Surrogate-model predictions

[estimated r2SCAN+rVV10] LuIr2(110) covered by Fe2B(001): work of separation = 4.8 J/m²
[estimated r2SCAN+rVV10] MgTe(10-10) covered by Ni(111) (remark: this method failed a lab check: work of separation): work of separation = 1.27 J/m²
[estimated r2SCAN+rVV10] Fm-3m Au(111) on C2/c Ba2ZnO3(010) (remark: this method failed a lab check: work of separation): work of separation = 0.71 J/m²
[estimated r2SCAN+rVV10] Pnma CoB(110) on Pm-3m ScAl3(111): work of separation = 3.62 J/m²
[estimated r2SCAN+rVV10] RuAl(110) covered by ZrGe2(010): work of separation = 3.72 J/m²
[estimated r2SCAN+rVV10] Pnnm NiSb2(010) on P-62m Pt2Ge(10-10): work of separation = 1.92 J/m²
[estimated r2SCAN+rVV10] I41/amd Mo2N(101) on Pm-3m TiRe(100): work of separation = 6.46 J/m²
[estimated r2SCAN+rVV10] Fm-3m Rh2P(110) on Fm-3m Cu(110): work of separation = 2.83 J/m²
[estimated r2SCAN+rVV10] MgSiAs2(110) covered by Nd2O3(0001): work of separation = 1.01 J/m²
[estimated r2SCAN+rVV10] Ba2ZnN2(001) covered by Ni3Sn4(001) (remark: this method failed a lab check: work of separation): work of separation = 1 J/m²
[estimated r2SCAN+rVV10] Zr2Si(101) covered by MoP(0001): work of separation = 4.1 J/m²
[estimated r2SCAN+rVV10] Ti(0001) covered by Ta2N(0001): work of separation = 5.81 J/m²
[estimated r2SCAN+rVV10] ZrMo2(111) covered by LaNi2(111): work of separation = 4.16 J/m²
[estimated r2SCAN+rVV10] N-terminated Ta2N(−12−11) covered by CuAu(101) (remark: this method has passed no lab check, and failed one on pairs that react): work of separation = 2.66 J/m²
[estimated r2SCAN+rVV10] ZrS3(001) covered by KF(100): work of separation = 0.22 J/m²
[estimated r2SCAN+rVV10] Y2MoO6(010) covered by TiGa3(112) (remark: this method failed a lab check: work of separation): work of separation = 1.76 J/m²
[estimated r2SCAN+rVV10] Re(0001) on MoSi2(101) (molybdenum disilicide structure) (remark: this method has passed no lab check, and failed one on pairs that react): work of separation = 4.57 J/m²
[estimated r2SCAN+rVV10] P63/mmc Ta2GaC(0001) on Pbcn Mo2C(010): work of separation = 5.28 J/m²
[estimated r2SCAN+rVV10] GaSb(110) covered by cubic GaN(110): work of separation = 1.15 J/m²
[estimated r2SCAN+rVV10] Fm-3m Co2MnGe(100) on P63/mmc TaS2(0001): work of separation = 2.24 J/m²
[estimated r2SCAN+rVV10] Ni2B(101) covered by HfB2(11-20): work of separation = 4.53 J/m²
[estimated r2SCAN+rVV10] CaSe(100) covered by Ba3TiS5(001): work of separation = 0.48 J/m²
[estimated r2SCAN+rVV10] Ti5Si3(10-10) covered by YNi2(110): work of separation = 4.1 J/m²
[estimated r2SCAN+rVV10] TiH2(112) covered by TmIn3(100): work of separation = 1.98 J/m²
[estimated r2SCAN+rVV10] Fm-3m PrH2(111) on C2/m As2Te3(100) (remark: this method failed a lab check: work of separation): work of separation = 1.02 J/m²
[estimated r2SCAN+rVV10] ZnSnP2(100) covered by orthorhombic CaSnO3(001): work of separation = 0.96 J/m²
[estimated r2SCAN+rVV10] ZnSnO3(11-20) covered by α-W(100) (remark: this method failed a lab check: work of separation): work of separation = 3.75 J/m²
[estimated r2SCAN+rVV10] P63/mcm Zr5Si3(10-10) on Fm-3m ErAs(100): work of separation = 2.3 J/m²
[estimated r2SCAN+rVV10] GaAs(110) covered by Ta5B6(010) (remark: this method failed a lab check: work of separation): work of separation = 2.05 J/m²
[estimated r2SCAN+rVV10] Rb2Se(111) covered by CuAu3(100) (remark: this method failed a lab check: work of separation): work of separation = 0.66 J/m²
[estimated r2SCAN+rVV10] LiNbO2(0001) covered by CuInS2(101): work of separation = 0.79 J/m²
[estimated r2SCAN+rVV10] Nb2AlC(0001) covered by Cs(110): work of separation = 0.83 J/m²